Estimated by a model fitted to DFT

orthorhombic BaPdS2(010) covered by cubic Ag(111) by ML-r2SCAN+rVV10 (remark: this method failed a lab check: work of separation) -> separation work 0.79 J/m2
cubic ThTe(111) covered by tetragonal TaO2(101) by ML-r2SCAN+rVV10 -> separation work 2.42 J/m2
cubic Pt(111) covered by tetragonal Hf3Ge2(100) by ML-r2SCAN+rVV10 -> separation work 5.21 J/m2
P63/m Ti3Se4(11-20) on Cmcm TiSi2(010) by ML-r2SCAN+rVV10 -> separation work 1.89 J/m2
monoclinic Pt6Si5(001) covered by cubic Nb3Ge(111) by ML-r2SCAN+rVV10 -> separation work 4.42 J/m2
P-6m2 WN(10-10) on P43212 ZnP2(001) by ML-r2SCAN+rVV10 (remark: this method failed a lab check: work of separation) -> separation work 0.51 J/m2
I4/mmm SrGa4(101) on P4/mmm CuAu(101) by ML-r2SCAN+rVV10 -> separation work 2.14 J/m2
rhombohedral KTbS2(10-14) covered by tetragonal CrO2(110) by ML-r2SCAN+rVV10 (remark: this method failed a lab check: work of separation) -> separation work 0.87 J/m2
rhombohedral MoB2(10-11) covered by rhombohedral Ni3C(10-14) by ML-r2SCAN+rVV10 -> separation work 4.77 J/m2
hexagonal CoSn(10-10) covered by orthorhombic NiSi(011) by ML-r2SCAN+rVV10 -> separation work 3.19 J/m2
orthorhombic Pd2B(010) covered by orthorhombic NiB(010) by ML-r2SCAN+rVV10 -> separation work 2.96 J/m2
SiO2(001) (I-42d) covered by cubic Cu(111) by ML-r2SCAN+rVV10 (remark: this method failed a lab check: work of separation) -> separation work 1.43 J/m2
tetragonal MgH2(110) covered by cubic Ir(100) by ML-r2SCAN+rVV10 (remark: this method failed a lab check: work of separation) -> separation work 3.08 J/m2
tetragonal Ta2Si(101) covered by tetragonal Zr2Ni(101) by ML-r2SCAN+rVV10 -> separation work 4.62 J/m2
tetragonal Ca4P2O(001) covered by cubic InTe(100) by ML-r2SCAN+rVV10 (remark: this method failed a lab check: work of separation) -> separation work 0.89 J/m2
cubic TlCl(110) covered by orthorhombic FeP2(001) by ML-r2SCAN+rVV10 -> separation work 0.91 J/m2
cubic ErMg(111) covered by cubic LuPd(110) by ML-r2SCAN+rVV10 -> separation work 2.34 J/m2
tetragonal ZnGa2Te4(100) covered by orthorhombic Sr2In2O5(100) by ML-r2SCAN+rVV10 -> separation work 1 J/m2
cubic ZnS(110) covered by hexagonal InN(10-10) by ML-r2SCAN+rVV10 -> separation work 0.92 J/m2
tetragonal NbGa3(112) covered by cubic ZrC(100) by ML-r2SCAN+rVV10 -> separation work 2.1 J/m2
Pm-3n Nb3Au(100) on Fm-3m PaAs(100) by ML-r2SCAN+rVV10 -> separation work 2.75 J/m2
rhombohedral LaAlO3(11-20) covered by cubic LuMg(110) by ML-r2SCAN+rVV10 (remark: this method failed a lab check: work of separation) -> separation work 2.54 J/m2
cubic Si(111) covered by rhombohedral La2GeI2(0001) by ML-r2SCAN+rVV10 -> separation work 0.39 J/m2
cubic TiN(100) covered by hexagonal YCo5(10-10) by ML-r2SCAN+rVV10 -> separation work 2.8 J/m2
Pm-3m YAg(100) on I4/mmm TiGa3(001) by ML-r2SCAN+rVV10 -> separation work 3.03 J/m2
Fm-3m ZrC(100) on Cmcm YGe3(010) by ML-r2SCAN+rVV10 -> separation work 1.96 J/m2
cubic YPt2(111) covered by hexagonal Pd2Si(0001) by ML-r2SCAN+rVV10 -> separation work 3.39 J/m2
C2/m Pt3Si(11-1) on P6222 NbGe2(10-10) by ML-r2SCAN+rVV10 -> separation work 3.27 J/m2
orthorhombic AlInN2(010) [wurtzite (10-10)] covered by triclinic HfZrO4(101) [baddeleyite (-101)] by ML-r2SCAN+rVV10 -> separation work 2.18 J/m2
cubic Ag2O(100) covered by cubic Ir(111) by ML-r2SCAN+rVV10 (remark: this method failed a lab check: work of separation) -> separation work 2.8 J/m2
cubic SnTe(110) covered by cubic YB12(110) by ML-r2SCAN+rVV10 (remark: this method failed a lab check: work of separation) -> separation work 1.41 J/m2
cubic TiN(100) covered by hexagonal Lu(0001) by ML-r2SCAN+rVV10 -> separation work 2.55 J/m2